formula & space group & method & hole mass [m_0] \\
\hline
C$_{4}$H$_{9}$N$_{3}$O$_{6}$ & P1 & ML-r2SCAN+rVV10 & 9 \\
Na$_{12}$Bi$_{4}$O$_{11}$ & Cm & ML-r2SCAN+rVV10 & 2.7 \\
BaGaAlTe$_{4}$ & P4/nbm & ML-r2SCAN+rVV10 & 0.7 \\
PbHfO4 & I41md & ML-r2SCAN meta-GGA & 1.8 \\